ML-r2SCAN+rVV10 predicts that amorphous S20Sb9Ti57Zr14 (remark: a learned potential made the glass) has a Young's modulus (Y) of 115 GPa.